Task: estimate the ML-r2SCAN with HSE06 band edges result for Al on Zn's site in ZnSe (R3m) (in the growth that favours it most) (remark: further charges may be stable).
Answer: formation energy (charge -1, Fermi level at VBM) 4.27 eV

Task: estimate the ML-r2SCAN result for Tm₅SB₂ (No. 140).
Answer: σ_abs/V for a small spherical nanoparticle in water at λ = 400–700 nm 23.6 μm²/μm³

Q: What does ML-r2SCAN+rVV10 with HSE06 band edges give for trigonal SrMg₂As₂(101̄1) deposited on orthorhombic LaOS(201)?
A: The CBO (SrMg₂As₂ − LaOS) is 0.15 eV.

Q: What does ML-r2SCAN give for Pt6CuP (P4/mmm)?
A: The spectral reflectance R(λ) at 450 nm is 63.1 %.